Machine-learning estimates, not calculations

At the surrogate r2SCAN+rVV10 level, hexagonal MoSe2(0001) covered by hexagonal YB2(10-11) (remark: this method failed a lab check: work of separation) shows an interfacial work of separation of 0.83 J/m².
According to surrogate r2SCAN+rVV10, tetragonal MgSiAs2(101) covered by cubic GeTe(100) has an interfacial work of separation of 0.8 J/m².
At the surrogate r2SCAN+rVV10 level, TaN(11-20) (P-6m2) covered by D03 LaMg3(110) shows an interfacial work of separation of 3.09 J/m².
At the surrogate r2SCAN+rVV10 level, hexagonal Li3As(10-10) covered by hexagonal MoSe2(0001) shows an interfacial work of separation of 0.36 J/m².
At the surrogate r2SCAN+rVV10 level, tetragonal Ta5Si3(101) covered by tetragonal Mo5Si3(101) shows an interfacial work of separation of 5.93 J/m².
According to surrogate r2SCAN+rVV10, the Bi(0001)–HfSi(111) interface (remark: this method has passed no lab check, and failed one on pairs that react) has an interfacial work of separation of 0.91 J/m².
At the surrogate r2SCAN+rVV10 level, tetragonal ZrO2(001) covered by cubic SnTe(100) shows an interfacial work of separation of 0.4 J/m².
According to surrogate r2SCAN+rVV10, the Ti(0001)–B-terminated TiB2(0001) interface (remark: this method has passed no lab check, and failed one on pairs that react) has an interfacial work of separation of 8.33 J/m².
At the surrogate r2SCAN+rVV10 level, cubic LaZn(100) covered by tetragonal ZrSiS(001) shows an interfacial work of separation of 1.75 J/m².
According to surrogate r2SCAN+rVV10, tetragonal Si3Ge(110) [diamond structure (100)] covered by rhombohedral NaScO2(0001) has an interfacial work of separation of 1.61 J/m².
According to surrogate r2SCAN+rVV10, trigonal TiTe2(0001) covered by cubic LaRu2(111) has an interfacial work of separation of 1.58 J/m².
According to surrogate r2SCAN+rVV10, hexagonal TaSi2(0001) covered by cubic HfRu(111) has an interfacial work of separation of 5.06 J/m².
At the surrogate r2SCAN+rVV10 level, orthorhombic Zn2SnO4(010) [spinel (110)] covered by monoclinic ZrS3(001) shows an interfacial work of separation of 0.4 J/m².
According to surrogate r2SCAN+rVV10, fcc Pt(110) covered by hexagonal MoN(10-11) has an interfacial work of separation of 4.07 J/m².
At the surrogate r2SCAN+rVV10 level, the In(101)–LiYF4(101) interface (remark: this method failed a lab check: a work of adhesion's change between two substrates) shows an interfacial work of separation of 0.29 J/m².
At the surrogate r2SCAN+rVV10 level, hexagonal CdSe(11-20) covered by hexagonal MoC(10-11) (remark: this method failed a lab check: work of separation) shows an interfacial work of separation of 1.58 J/m².
At the surrogate r2SCAN+rVV10 level, P4/mmm FePt(001) on Cmcm Zr3AlN(010) shows an interfacial work of separation of 4.62 J/m².
At the surrogate r2SCAN+rVV10 level, orthorhombic InI(111) covered by orthorhombic Ru2Si(001) (remark: this method failed a lab check: work of separation) shows an interfacial work of separation of 1.32 J/m².
At the surrogate r2SCAN+rVV10 level, Fd-3m YNi2(100) on Fd-3m Bi2Ru2O7(100) shows an interfacial work of separation of 5 J/m².
According to surrogate r2SCAN+rVV10, η′-Cu6Sn5(001) covered by hexagonal La(0001) has an interfacial work of separation of 2.46 J/m².
According to surrogate r2SCAN+rVV10, bcc K(100) covered by bcc Cr(100) has an interfacial work of separation of 0.63 J/m².
According to surrogate r2SCAN+rVV10, CaCu5-type YCo5(11-21) covered by cubic LuRh2(111) has an interfacial work of separation of 3.83 J/m².
At the surrogate r2SCAN+rVV10 level, rhombohedral Fe2O3(0001) covered by hexagonal Cr2AlC(0001) (remark: this method failed a lab check: work of separation) shows an interfacial work of separation of 3.45 J/m².
At the surrogate r2SCAN+rVV10 level, Fdd2 Ba3P4(010) on P-4m2 InGaP2(100) [zincblende (110)] shows an interfacial work of separation of 0.98 J/m².
At the surrogate r2SCAN+rVV10 level, cubic VN(100) covered by orthorhombic PtGe(011) shows an interfacial work of separation of 1.4 J/m².
At the surrogate r2SCAN+rVV10 level, rock-salt KH(110) covered by tetragonal Sr2TiO4(001) shows an interfacial work of separation of 0.49 J/m².
According to surrogate r2SCAN+rVV10, cubic Cs2PbCl6(100) covered by chalcopyrite AgAlTe2(110) has an interfacial work of separation of 0.24 J/m².
According to surrogate r2SCAN+rVV10, monoclinic LaNbO4(110) covered by tetragonal CrO2(101) (remark: this method failed a lab check: work of separation) has an interfacial work of separation of 1.5 J/m².
According to surrogate r2SCAN+rVV10, monoclinic BiVO4(11-1) covered by γ′-Cu3Al(001) (remark: this method failed a lab check: work of separation) has an interfacial work of separation of 1.14 J/m².
At the surrogate r2SCAN+rVV10 level, the TiN(001)–VN(001) interface (remark: this method has passed no lab check, and failed one on pairs that react) shows an interfacial work of separation of 1.34 J/m².
At the surrogate r2SCAN+rVV10 level, rhombohedral Bi2Se3(0001) covered by cubic Mo3Ge(100) (remark: this method failed a lab check: work of separation) shows an interfacial work of separation of 2.33 J/m².
At the surrogate r2SCAN+rVV10 level, vacancy-ordered double perovskite Cs2ZrCl6(110) covered by orthorhombic LaRh(010) (remark: this method failed a lab check: work of separation) shows an interfacial work of separation of 0.38 J/m².